{"compound": "Ta40Ge48B12 glass", "method": "ML-DFT (r2SCAN)", "remark": "a learned potential made the glass; the modulus is about 15% above a fully relaxed glass's", "modulus of elasticity [GPa]": 126}
{"compound": "amorphous As8Te92", "method": "ML-r2SCAN+D3", "remark": "a learned potential made the glass", "predicted band gap E_g excluding band-tail states [eV]": 0.9}
{"compound": "Fd-3m ZnAl2O4(100) on Fm-3m CeO2(111)", "method": "ML-r2SCAN+rVV10", "remark": "this method failed a lab check", "work of interfacial separation [J/m2]": 2.1}
{"compound": "Ti4V2Ga3C3", "space_group": "C2/c", "method": "ML-DFT (r2SCAN)", "orientation-averaged linear expansion coefficient α(300 K) [10⁻⁶/K]": 8}
{"compound": "Pm-3m YPt3(100)/C2/m GeO(20-1) stack", "method": "ML-r2SCAN+rVV10", "remark": "this method failed a lab check", "work of interfacial separation [J/m2]": 2.3}
{"compound": "P63/mmc MoSe2(0001)/C2/m Pt3Si(11-1) stack", "method": "ML-r2SCAN+rVV10", "remark": "this method failed a lab check", "work of interfacial separation [J/m2]": 1.0}
{"compound": "Al7Cr4Fe9", "space_group": "R3m", "method": "ML-DFT (r2SCAN)", "bulk elastic modulus [GPa]": 117}
{"compound": "In0.875Al0.125As0.375P0.625–ZnMgSe (Zn fraction 0.0625) heterointerface on a (001) GaAs substrate", "method": "ML-HSE06 + SOC", "remark": "this method failed a lab check", "band offset CBM(Zn0.0625Mg0.9375Se) − CBM(In0.875Al0.125As0.375P0.625) [eV]": 0.5}